Output of a DFT surrogate for known or invented materials (not first-principles results).

ML-HSE06 run on Fr2PaF7 (C2/c), (001) surface, from the bulk band edges finished: ionization potential = 9.1 eV
ML-r²SCAN+rVV10 with HSE06 band edges run on MoSi2-type OsAl2(110)/trigonal HfSe2(0001) junction finished: valence offset (film less substrate) = 0.6 eV
ML-r²SCAN+rVV10 run on P6/mmm YCu5(10-10) on Fm-3m Li2Se(110) (remark: this method failed a lab check) finished: work of separation = 1.1 J/m²
ML-r²SCAN+rVV10 run on glassy Ge52Se29Te19 (remark: a learned potential made the glass) finished: density = 5.1 g/cm³